Task: estimate the ML-r2SCAN+rVV10 with HSE06 band edges result for P4/nmm LaOF(100) on C2/c Ta2O5(100).
Answer: valence offset (film less substrate) 0.8 eV

Task: estimate the ML-r2SCAN+rVV10 with HSE06 band edges result for an YScO3 (100)/CaHBr (001) stack.
Answer: valence offset (film less substrate) 0.2 eV

Task: estimate the ML-r2SCAN+rVV10 with HSE06 band edges result for a K2MgH4 (001)/ZnSe (110) stack.
Answer: valence offset (film less substrate) 0.1 eV

Task: estimate the ML-r2SCAN+rVV10 with HSE06 band edges result for a Fe2O3 (01-12)/trigonal SiO2 (01-11) stack, lattice match 4.
Answer: valence offset (film less substrate) 1.5 eV

Task: estimate the ML-r2SCAN+rVV10 with HSE06 band edges result for P21 HfZrO4(001) [ferroelectric hafnia (100)] on P-6m2 InSe(0001).
Answer: valence offset (film less substrate) -2.9 eV

Q: What does ML-r2SCAN+rVV10 with HSE06 band edges give for P-4m2 InGaSb2(100) [zincblende (110)] on I4/mmm Sr3Ti2O7(001)?
A: The valence offset (film less substrate) is 2.7 eV.

Task: estimate the ML-r2SCAN+rVV10 with HSE06 band edges result for an AgCl (100)/trigonal La2O3 (01-11) stack.
Answer: valence offset (film less substrate) 0.5 eV

Q: What does ML-r2SCAN+rVV10 with HSE06 band edges give for a Ca2GeO4 (100)/Ba2PbO4 (001) stack?
A: The valence offset (film less substrate) is -1.0 eV.

Q: What does ML-r2SCAN+rVV10 with HSE06 band edges give for a cubic GaN (110)/K2PtCl6 (111) stack?
A: The valence offset (film less substrate) is 1.5 eV.

Task: estimate the ML-r2SCAN+rVV10 with HSE06 band edges result for a Sb2Se3 (100)/ZnAs (010) stack.
Answer: valence offset (film less substrate) -0.9 eV

Task: estimate the ML-r2SCAN+rVV10 with HSE06 band edges result for a SrO (100)/InI (001) stack.
Answer: valence offset (film less substrate) -1.7 eV

Task: estimate the ML-r2SCAN+rVV10 with HSE06 band edges result for an YPO4 (110)/SbOBr (001) (P4/nmm) stack.
Answer: valence offset (film less substrate) -1.8 eV